At the ML-r²SCAN level, the (101̄) facet of La₆Au₂C in P2₁/c shows a work function of 2.7 eV.
According to ML-r2SCAN+rVV10 on a learned potential's paths, migration of the Te interstitial in Bi₂Te₃ in Fddd (ion charge: 2, path: the easiest) has an activation barrier for hopping of 0.5 eV.